Compound; Symmetry; System; Theory; Remark; Result
MnB₄O₆F₂; C2; -; ML-r²SCAN; -; optical permittivity ε_opt 2.64
MgGeSe₃; P2₁/c; -; ML-r2SCAN+rVV10; -; ΔEf -0.72 eV/atom
GeOSe; P2₁3; -; ML-r²SCAN; -; static dielectric constant κ 8.6
Lu₃Mg intermetallic; P6₃/mmc; (101̄2) slab; ML-BEEF-vdW, on RPBE's structures; -; H adsorption energy (BEEF-vdW) -0.88 eV
AgScSeS; C2/m; -; ML-r²SCAN; -; electron effective mass m* 0.92 mₑ
C7H5Cl2NO; Cc; -; ML-r2SCAN+rVV10; -; electron effective mass m* 5.4 mₑ
amorphous As87Ti13 oxynitride with 7% N; -; -; ML-r²SCAN; a learned potential made the glass; formation energy -1.86 eV/atom
Ga₂AsSb (001)–Cr₃Ga interface; -; -; ML-r²SCAN; -; interfacial energy per unit area (γ_int) 1.59 J/m2
lithium nickel molybdenum oxide Li₄NiMoO₇; P2/m; neutral O vacancy, O-rich conditions; ML-r2SCAN+U; -; E_form 0.91 eV
junction between Ge₀.₄₆₈₇₅Si₀.₅₃₁₂₅ and Ge₀.₅Si₀.₅ grown on Si(001); -; -; ML-HSE06 with spin–orbit coupling; this method failed a lab check; Ev(Si₀.₅₃₁₂₅Ge₀.₄₆₈₇₅) - Ev(Si₀.₅Ge₀.₅) -0.03 eV
copper beryllium gallium selenide CuBeGaSe₃; Cm; 300 K; ML-r²SCAN; -; isotopically pure lattice thermal conductivity 11.2 W/m-K
CuZn on Ge(110); -; -; ML-r²SCAN; -; interfacial energy per unit area (γ_int) 0.96 J/m2
amorphous Si93Y7 oxide; -; -; ML-r²SCAN; a learned potential made the glass; predicted bandgap with tail states 5.12 eV
Co (0001) on a KCl (110) substrate; -; -; ML-r2SCAN+rVV10 with HSE06 band edges; -; ΦBn 2.51 eV
Ba₂GeAs₂; P2₁/c; Ga interstitial, at the chemical potential limit most favorable to the defect; ML-r2SCAN+rVV10 with HSE06 band edges; further charges may be stable; defect formation energy with EF halfway between the VBM and CBM 1.79 eV
In–As–Se glass (8 at.% In, 25 at.% As and 67 at.% Se); -; -; ML-r2SCAN with HSE06's shift; "a learned potential made the glass; this method failed a lab check"; predicted Tauc optical gap 1.49 eV
C₁₃H₁₀ClNO₂; P1̄; -; ML-r2SCAN+rVV10; -; electron effective mass m* 6.9 mₑ
lanthanum indium antimonide La₃InSb; Fmmm; -; ML-r2SCAN+rVV10; -; predicted electronic band gap 0.00 eV
Pd₂AgAu₅ intermetallic; Pbam; -; ML-r²SCAN; -; plasma energy ħω_p 6.09 eV
InGaP₂ (001)–PtGa₂ interface; -; -; ML-r²SCAN; -; interfacial energy per unit area (γ_int) 0.80 J/m2
junction between SrSnO₃ and BaGe₀.₇₅Ti₀.₂₅O₃ grown on SrZrO₃(001); -; -; an ML model of a dielectric-dependent hybrid with spin–orbit coupling; this method failed a lab check; Ev(SrSnO₃) - Ev(BaTi₀.₂₅Ge₀.₇₅O₃) -0.85 eV
Y₇ThGa₈Au₁₆ intermetallic; Pnma; -; ML-r²SCAN; -; modulus of rigidity 36.7 GPa
bilayer YS; -; -; ML-r2SCAN+rVV10; this method failed a lab check; interlayer separation energy 0.372 J/m2
P-3m1 La2O3(01-11) on Cmme Pb2OClF(010); -; -; ML-r2SCAN+rVV10 with HSE06 band edges; -; Ev(La₂O₃) - Ev(Pb₂OClF) 0.44 eV